Q: What does ML-r2SCAN meta-GGA give for CaNiP2 in I-4m2?
A: The bulk modulus is 98 GPa.

Task: estimate the ML-r2SCAN meta-GGA result for the CuS3SnY (100) surface in P21/m.
Answer: ionization energy 4.8 eV

Q: What does ML-r2SCAN+rVV10 with HSE06 band edges give for Nb(110) bonded to X1 oxyorthosilicate-type La2SiO5(−101)?
A: The electron barrier is 1.9 eV.

Q: What does ML-r2SCAN meta-GGA give for BePo (beryllium polonide) in F-43m?
A: The static dielectric constant is 10.